dysprosium selenide Dy2Se3 (R-3m, #166), Mg dopant on a Dy site (Mg(Dy)), at the defect's most favorable μ limit / ML-r²SCAN+rVV10 with HSE06 band edges (remark: further charges may be stable) / energy of defect formation with the Fermi level at the gap centre: 0.11 eV
GeO2 (Pbcn, #60), As dopant on a Ge site (As(Ge)), at the defect's most favorable μ limit / ML-r²SCAN with HSE06 band edges (remark: further charges may be stable) / energy of defect formation with the Fermi level at the gap centre: -0.26 eV
Nb3Sb2Te5 (I-43m, #217), As dopant on a Te site (As(Te)), at the defect's most favorable μ limit / ML-r²SCAN with HSE06 band edges (remark: further charges may be stable) / energy of defect formation with the Fermi level at the gap centre: 0.52 eV
calcium hydride CaH2 (Pnma, #62), La dopant on a Ca site (La(Ca)), at the defect's most favorable μ limit / ML-r²SCAN with HSE06 band edges (remark: further charges may be stable) / energy of defect formation with the Fermi level at the gap centre: -0.49 eV
norsethite BaMg(CO3)2 (R-3c, #167), La dopant on a Ba site (La(Ba)), at the defect's most favorable μ limit / ML-r²SCAN with HSE06 band edges (remark: further charges may be stable) / energy of defect formation with the Fermi level at the gap centre: 0.73 eV
Sb2Te2Se (R-3m, #166), N dopant on a Te site (N(Te)), at the defect's most favorable μ limit / ML-r²SCAN+rVV10 with HSE06 band edges (remark: further charges may be stable) / energy of defect formation with the Fermi level at the gap centre: 2.56 eV
indium gallium fluoride In2GaF5 (C2/c, #15), Si dopant on a Ga site (Si(Ga)), at the defect's most favorable μ limit / ML-r²SCAN+rVV10 with HSE06 band edges (remark: further charges may be stable) / energy of defect formation with the Fermi level at the gap centre: 0.99 eV
Rb2AsPSe3O9F2 (P-1), K on Rb's site, in the growth that favours it most / ML-r²SCAN with HSE06 band edges (remark: further charges may be stable) / energy of defect formation with the Fermi level at the gap centre: 0.11 eV
tin cadmium sulfide SnCd4S5 (I-4, #82), S vacancy defect (Vac(S)), at the defect's most favorable μ limit / ML-r²SCAN+rVV10 with HSE06 band edges (remark: further charges may be stable) / energy of defect formation with the Fermi level at the gap centre: 1.67 eV
SiTe2 (Ibam, #72), Cr dopant on a Si site (Cr(Si)), at the defect's most favorable μ limit / ML-r²SCAN+rVV10 with HSE06 band edges (remark: further charges may be stable) / energy of defect formation with the Fermi level at the gap centre: 1.36 eV
Ga2SiF6 (Pnnm, #58), Cr dopant on a Ga site (Cr(Ga)), at the defect's most favorable μ limit / ML-r²SCAN with HSE06 band edges (remark: further charges may be stable) / energy of defect formation with the Fermi level at the gap centre: 1.97 eV
KCu7Re6Te3S10 (R3c, #161), Li dopant on a Cu site (Li(Cu)), at the defect's most favorable μ limit / ML-r²SCAN+rVV10 with HSE06 band edges (remark: further charges may be stable) / energy of defect formation with the Fermi level at the gap centre: 0.20 eV
ordered Ba3Sb0.5P1.5 (P2_1/m, #11), P vacancy defect (Vac(P)), at the defect's most favorable μ limit / ML-r²SCAN with HSE06 band edges (remark: further charges may be stable) / energy of defect formation with the Fermi level at the gap centre: 0.07 eV
ordered Cd0.75Mg0.25S (P-43m, #215), Ni dopant on a Cd site (Ni(Cd)), at the defect's most favorable μ limit / ML-r²SCAN with HSE06 band edges (remark: further charges may be stable) / energy of defect formation with the Fermi level at the gap centre: 0.66 eV
strontium iron selenide Sr3FeSe4 (Pmn2_1, #31), Mn dopant on a Fe site (Mn(Fe)), at the defect's most favorable μ limit / ML-r²SCAN+rVV10 with HSE06 band edges (remark: further charges may be stable) / energy of defect formation with the Fermi level at the gap centre: 0.22 eV
indium aluminum phosphide InAl2P3 (Cc, #9), Rh dopant on an In site (Rh(In)), at the defect's most favorable μ limit / ML-r²SCAN with HSE06 band edges (remark: further charges may be stable) / energy of defect formation with the Fermi level at the gap centre: 2.74 eV
SiAs (C2/m, #12), C dopant on an As site (C(As)), at the defect's most favorable μ limit / ML-r²SCAN+rVV10 with HSE06 band edges (remark: further charges may be stable) / energy of defect formation with the Fermi level at the gap centre: 1.92 eV
magnesium zinc oxide Mg2ZnO3 (P-3m1, #164), C in an interstitial position (C(i)) / an ML model of the study of a defect (r²SCAN, against HSE06's band edges) (remark: further charges may be stable) / ΔHf of the defect at EF = E_VBM + Eg/2 in its most favorable growth limit: 6.27 eV
Sc2O3 (Ia-3), Nd on Sc's site, in the growth that favours it most / ML-r²SCAN with HSE06 band edges (remark: further charges may be stable) / energy of defect formation with the Fermi level at the gap centre: 0.98 eV
Cu3VO4 (C2/c), Ag on Cu's site / an ML model of the study of a defect (r²SCAN, against HSE06's band edges, with one trapped carrier's self-interaction removed) (remark: further charges may be stable) / ΔHf of the defect at EF = E_VBM + Eg/2 in its most favorable growth limit: 0.29 eV
calcium lutetium oxide Ca11Lu14O32 (C2, #5), native Lu interstitial (Lu(i)), at the defect's most favorable μ limit / ML-r²SCAN with HSE06 band edges (remark: further charges may be stable) / energy of defect formation with the Fermi level at the gap centre: -0.70 eV
In4AsP3 (Amm2), C on As's site, in the growth that favours it most / ML-r²SCAN with HSE06 band edges (remark: further charges may be stable) / energy of defect formation with the Fermi level at the gap centre: 2.42 eV
BaCu4S3 (Pnma), Ba on Cu's site, in the growth that favours it most / ML-r²SCAN+rVV10 with HSE06 band edges (remark: further charges may be stable) / energy of defect formation with the Fermi level at the gap centre: 3.42 eV
ordered Cd0.25Zn0.75Se (P-43m, #215), F dopant on a Se site (F(Se)), at the defect's most favorable μ limit / ML-r²SCAN with HSE06 band edges (remark: further charges may be stable) / energy of defect formation with the Fermi level at the gap centre: 0.98 eV